Machine-learning estimates for possibly hypothetical materials

ML-DFT (r2SCAN) run on OsSn on a HfO₂ substrate (remark: a learned potential made the glass) finished: unrelaxed work of separation = 0.4 J/m²
ML-DFT (r2SCAN) run on crystalline PtC on a HfO₂ substrate, with 4.5 interfacial O atoms per nm² (remark: a learned potential made the glass) finished: unrelaxed work of separation = 3.0 J/m²
ML-DFT (r2SCAN) run on crystalline TlRu on a ZrO₂ substrate (remark: a learned potential made the glass) finished: unrelaxed work of separation = 0.7 J/m²
ML-DFT (r2SCAN) run on Co₃Bi on a ZrO₂ substrate, with 7 interfacial O atoms per nm² (remark: a learned potential made the glass) finished: unrelaxed work of separation = 1.9 J/m²